The numbers that follow are not calculations or measurements: all are machine-learned estimates of what the specified method would give. Some random noise has been added.

For reference, the ML-predicted r2SCAN work of separation for an interface holding a sheet density of 4.0e14 S atoms per cm² between In(101) and anti-CdI2-type Ta2C(0001) (remark: not checked against measurements) is 1.4 J/m².
For a system consisting of MnP-type PtSi(111) covered first with an amount of O equivalent to 1.14 ML and then with Bi(0001) (remark: this method has passed no lab check, and failed one on pairs that react), the ML-predicted r2SCAN+rVV10 relaxed separation energy per unit area is 0.7 J/m².
According to ML-predicted HSE06, the incremental interstitial binding energy for a single Zr interstitial added to the vacancy-centred N2V cluster in silicon (remark: all defects neutral) equals 3.3 eV.
The table lists the ML-predicted r2SCAN bulk-to-interface transfer energy (dopant energy at the best interface site minus that in the semiconductor) for interstitial Pd at the interface between Pb and SiGe(001) (remark: an idealized interface) as -1.2 eV.
Checked the ML-predicted r2SCAN impurity-modified work of separation for Ir(001) in contact with Pd2Si(10-11) (Fe2P structure) across an interface containing 6.3 atoms/nm² of Mg (remark: not checked against measurements) and got 2.7 J/m².
